## FKMoO3 in No. 11
ML-DFT-r2SCAN results
hole mass: 8 m_e

## Cl6NaRb2Sb in No. 225
ML-r2SCAN+rVV10 results
hole mass: 2.0 m_e